Surrogate-model predictions for known or invented materials:

Task: estimate the ML-DFT-r2SCAN result for BaCu4Si2PbS8 (C2/m).
Answer: highest polar LO phonon frequency 575 cm⁻¹

Task: estimate the ML-DFT-r2SCAN result for Na6H8C7N20 (Pmm2).
Answer: highest polar LO phonon frequency 3485 cm⁻¹

Task: estimate the ML-DFT-r2SCAN result for YLaO3 (R3m).
Answer: highest polar LO phonon frequency 612 cm⁻¹

Q: What does ML-r2SCAN+rVV10 and r2SCAN give for SrAu2SiSe4 (I222)?
A: The highest polar LO phonon frequency is 415 cm⁻¹.

Q: What does ML-r2SCAN+rVV10 and r2SCAN give for Rb2As2S6 (Immm)?
A: The highest polar LO phonon frequency is 504 cm⁻¹.

Q: What does ML-r2SCAN and r2SCAN+rVV10 give for MgInScTe4 (I-4)?
A: The highest polar LO phonon frequency is 277 cm⁻¹.

Task: estimate the ML-r2SCAN+U and HSE06 result for Li9MnF27 (I-42m).
Answer: highest polar LO phonon frequency 728 cm⁻¹

Q: What does ML-DFT-r2SCAN give for BaTi2La2O7F2 (P-1)?
A: The highest polar LO phonon frequency is 830 cm⁻¹.

Q: What does ML-r2SCAN+U and HSE06 give for AcMnPdF7 (P-43m)?
A: The highest polar LO phonon frequency is 522 cm⁻¹.

Task: estimate the ML-r2SCAN+U and HSE06 result for Fe2CoGeF12 (R-3c).
Answer: highest polar LO phonon frequency 692 cm⁻¹

Q: What does ML-r2SCAN+U and HSE06 give for Li2V(SO4)F3 (P-1)?
A: The highest polar LO phonon frequency is 1271 cm⁻¹.

Task: estimate the ML-DFT-r2SCAN result for Al2Te3P2Se3 (P-1).
Answer: highest polar LO phonon frequency 470 cm⁻¹

Task: estimate the ML-DFT-r2SCAN result for CsAg3Pt2F12 (P-1).
Answer: highest polar LO phonon frequency 617 cm⁻¹

Task: estimate the ML-DFT-r2SCAN result for BaZn2O3 (P21/m).
Answer: highest polar LO phonon frequency 619 cm⁻¹

Q: What does ML-r2SCAN and HSE06 give for CuMgAs2O7 (P-1)?
A: The highest polar LO phonon frequency is 984 cm⁻¹.

Task: estimate the ML-DFT-r2SCAN result for CeThO4 (Pmmn).
Answer: highest polar LO phonon frequency 612 cm⁻¹

Task: estimate the ML-r2SCAN+rVV10 and r2SCAN result for Ba2Li2AsP (P-6m2).
Answer: highest polar LO phonon frequency 394 cm⁻¹

Task: estimate the ML-r2SCAN and r2SCAN+rVV10 result for K2SnPo3GeS3 (P-1).
Answer: highest polar LO phonon frequency 377 cm⁻¹

Q: What does ML-r2SCAN+U and HSE06 give for Li8MnNiW2O12 (Cm)?
A: The highest polar LO phonon frequency is 830 cm⁻¹.

Task: estimate the ML-r2SCAN+rVV10 and r2SCAN result for InAsS (Cm).
Answer: highest polar LO phonon frequency 321 cm⁻¹

Task: estimate the ML-r2SCAN and r2SCAN+rVV10 result for BaLaCuTeO2 (Cmcm).
Answer: highest polar LO phonon frequency 512 cm⁻¹

Q: What does ML-r2SCAN and r2SCAN+rVV10 give for Cs3SeBrO3 (P31m)?
A: The highest polar LO phonon frequency is 760 cm⁻¹.

Task: estimate the ML-DFT-r2SCAN result for CsKGa2P2O8F2 (Pm).
Answer: highest polar LO phonon frequency 1206 cm⁻¹

Task: estimate the ML-r2SCAN and HSE06 result for KPuO2(IrO3) (P63/mmc).
Answer: highest polar LO phonon frequency 773 cm⁻¹